Properties predicted by machine learning for materials that may not exist:

monolayer ZrSe2 on AuIn2(111); ML-r2SCAN+rVV10 with HSE06 band edges (remark: this method failed a lab check); n-type Schottky barrier: 0.24 eV
CaSiO3 (P-1), F on O's site, in the growth that favours it most; ML-r2SCAN with HSE06 band edges (remark: further charges may be stable); defect formation energy at mid-gap: 0.48 eV
iron gallium telluride (FeGa₂Te₄) (I4̄2m), (103) surface, from the bulk band edges; ML-HSE06 hybrid DFT; IP: 5.60 eV
P4/mmm MnAl(201) on P4/mmm MnPt(110), fit 2; ML-r2SCAN+rVV10 (remark: this method failed a lab check); interface separation energy: 3.73 J m-2
intermetallic Ba₂BeSn₅Pd₆ (P6̄); ML-r2SCAN meta-GGA; predicted bandgap: 0.00 eV
1L WSe₂/a-AlDyO₃ interface; ML-r2SCAN with hybrid band edges (remark: a learned potential made the glass; this method failed a lab check; 4f levels left out); electron barrier height: 2.28 eV
La3Al3O11 (Pn-3), (110) surface; ML-BEEF-vdW, on RPBE's structures; adsorption energy ΔE_H calculated with the BEEF-vdW functional: -1.73 eV
lutetium oxyorthosilicate (Cm); ML-r2SCAN meta-GGA; static dielectric constant ε_0: 9.9
hafnium diantimonide (I4/mcm), Sb/Hf site exchange, charge: 0; ML-r2SCAN meta-GGA; site-exchange energy for two neighboring atoms: 3.90 eV
Zr5C4Sb (P63/mmc), (0001) surface; ML-r2SCAN meta-GGA; vacuum work function: 5.00 eV
SrZr₀.₇₅Ge₀.₂₅O₃–YInO₃ heterointerface (substrate: SrTiO₃(001)); an ML model of a dielectric-dependent hybrid + SOC (remark: this method failed a lab check); CBO (YInO₃ − SrZr₀.₇₅Ge₀.₂₅O₃): -0.62 eV
Cr2RhTe6 (P-31m); ML-r2SCAN+rVV10; ΔE_f: -0.37 eV/atom
MnCuSn2 (P4/nmm); ML-r2SCAN meta-GGA; predicted bandgap: 0.00 eV
strontium aluminum fluoride (Sr₅Al₂F₁₆) (Ccce), (110) surface, from the bulk band edges; ML-HSE06 hybrid DFT; IP: 9.17 eV
Si₀.₅₃Sr₀.₃₁Ta₀.₁₆O₁.₇₇ glass; ML-r2SCAN meta-GGA (remark: a learned potential made the glass); static relative permittivity: 8.7
Si₀.₆₄K₀.₂₂Y₀.₁B₀.₀₄O₁.₆ glass; ML-r2SCAN+rVV10 (remark: a learned potential made the glass); formation energy: -2.98 eV/atom